Task: estimate the ML-r2SCAN result for Pd2LaCaP2 (space group #164).
Answer: reflectance (633 nm) 40.1 %

Task: estimate the ML-r2SCAN result for Ag2Ta3 (space group #12).
Answer: reflectance (633 nm) 56.9 %